Machine-learning estimates for known or invented materials:

[ML-r2SCAN] YSc3Si2Se2 [C2/m]: resistivity at 300 K = 27 μΩ cm